About these data: all values are estimated by a machine-learned model of the named method and are neither calculated nor measured. Some random noise has been added.

For a system consisting of a defect pair in SiGe, ordered as zinc blende (the real alloy is random) with one Cr atom in place of a host Si atom next to the Fe-on-Ge substitution, the ML-predicted HSE06 binding energy (neutral pair relative to its separate neutral parts, positive if bound) is about 1.5 eV.
The ML-predicted HSE06 prediction for the association energy (energy released on pairing, with all species neutral) of one Nb atom in an interstitial position and the Co_Ge substitutional defect side by side in SiGe, ordered as zinc blende (the real alloy is random) is about 2.32 eV.
In the case of a defect pair in silicon with a substitutional S atom next to Au substituting for Si (remark: all defects neutral), the pairwise binding energy from ML-predicted HSE06 is 2.34 eV.
Method: ML-predicted HSE06; property: defect binding energy (pair and separate parts all uncharged, positive means bound); structure: SiGe, ordered as zinc blende (the real alloy is random) containing Cu on the Si sublattice and Se substituting for Si as nearest neighbours; value: 1.51 eV.
The ML-predicted HSE06 stepwise interstitial binding energy for the defect in Ge (Fd-3m) made by adding one Mn atom in an interstitial position to the BV complex (remark: all defects neutral) is 4.2 eV.
The value we adopt for the ML-predicted HSE06 binding energy of the added interstitial of the defect in Ge made by adding one Ni atom in an interstitial position to a single Te4V defect (remark: all defects neutral) is 0.8 eV.
